formula; space group; case; functional; remark; result
Sn4PtIr; No. 123; (110) facet; ML-r2SCAN meta-GGA; -; surface energy 0.80 J/m2
Ti2Na2O5; No. 12; Na vacancy, in the growth that favours it most; ML-r2SCAN with HSE06 band edges; further charges may be stable; formation energy with Fermi level in mid gap 0.70 eV
Mg2Ge; No. 225; Ge_i migration, path: the easiest; ML-r2SCAN on a learned potential's paths; -; migration barrier 1.33 eV
R-3m CaCN2(01-12) on Pnma MoO3(100); -; -; ML-r2SCAN+rVV10; this method failed a lab check; work of separation 0.36 J/m²
amorphous Si-Al-Sc-O-N (cation ratio Si:Al:Sc = 55:25:20, N/(N+O) = 0.18); -; -; an ML model of a learned potential; -; density 2.80 g/cm³
Ti2Ga3 on 4H-SiC(0001); -; -; ML-r2SCAN with HSE06 band edges; this method failed a lab check; electron barrier 0.98 eV
BaY2S3; Amm2; -; ML-r2SCAN meta-GGA; -; energy of formation -2.27 eV/atom
amorphous Lu0.6Nb0.4O1.9 on 4H-SiC; -; -; ML-r2SCAN with hybrid band edges; "a learned potential made the glass; this method failed a lab check"; electron barrier -0.13 eV